Estimates for ideal, clean interfaces

At the surrogate r²SCAN+rVV10 level, a HfN(100) [Fm-3m]/ThGe(100) [Fm-3m] stack shows a work of separation of 1.6 J/m². At the surrogate r²SCAN+rVV10 level, Fm-3m ZrN(100) on P4/nmm SrHCl(001) (remark: this method failed a lab check: work of separation) shows a work of separation of 0.4 J/m². At the surrogate r²SCAN+rVV10 level, a Hf₃Ge(100) [P4₂/n]/GaAs(100) [F-43m] stack (remark: this method failed a lab check: work of separation) shows a work of separation of 3.1 J/m². According to surrogate r²SCAN+rVV10, an YZn(100) [Pm-3m]/Ni₃B(001) [Pnma] stack has a work of separation of 4 J/m². According to surrogate r²SCAN+rVV10, an Ir₂Si(001) [Pnma]/YFeO₃(100) [Pnma] stack (remark: this method failed a lab check: work of separation) has a work of separation of 2.6 J/m². According to surrogate r²SCAN+rVV10, a Sc₄C₃(110) [I-43d]/GaSb(110) [F-43m] stack has a work of separation of 2.2 J/m². At the surrogate r²SCAN+rVV10 level, a MgAu(111) [Pm-3m]/CdBr₂(0001) [P6₃mc] [4H polytype] stack (remark: this method failed a lab check: work of separation) shows a work of separation of 0.4 J/m². At the surrogate r²SCAN+rVV10 level, a Zr₉S₂(101) [I4₁/amd]/NiAs(10-10) [P6₃/mmc] stack shows a work of separation of 3.6 J/m². According to surrogate r²SCAN+rVV10, a Mg(0001) [P6₃/mmc]/LiZn(111) [Fd-3m] stack has a work of separation of 1 J/m². According to surrogate r²SCAN+rVV10, a FePt(101) [P4/mmm]/Si₃N₄(10-10) [P6₃/m] stack (remark: this method failed a lab check: work of separation) has a work of separation of 2.1 J/m². At the surrogate r²SCAN+rVV10 level, Fm-3m Al(111) on P4/mmm FePt(001) shows a work of separation of 4.6 J/m². At the surrogate r²SCAN+rVV10 level, an YH₂(110) [Fm-3m]/CoSn₂(101) [I4/mcm] stack shows a work of separation of 1.5 J/m². At the surrogate r²SCAN+rVV10 level, a ZnPtF₆(01-12) [R-3]/BiGaO₃(100) [Pcca] stack shows a work of separation of 0.7 J/m². At the surrogate r²SCAN+rVV10 level, a TaNi₃(100) [Pmmn]/BN(111)B [F-43m] stack (remark: this method failed a lab check: work of separation) shows a work of separation of 3.5 J/m². At the surrogate r²SCAN+rVV10 level, Pm-3m BaMoO3(100) on Cmcm Nb2B3(010) shows a work of separation of 3.3 J/m². At the surrogate r²SCAN+rVV10 level, Im-3m Ta(111) on Fm-3m Cu(100) shows a work of separation of 3.6 J/m².